Estimates for ideal, clean interfaces

Within ML-estimated r2SCAN+rVV10, Lu (101̄0) [P6₃/mmc] on top of CrB₄ (100) [Pnnm] is found to have a work of separation of 5.18 J/m².
Ti₆O (0001) [P3̄1c] on top of La₂O₃ (0001) [P3̄m1] was studied in ML-estimated r2SCAN+rVV10 (remark: this method failed a lab check: work of separation), where its work of separation equals 2.3 J/m².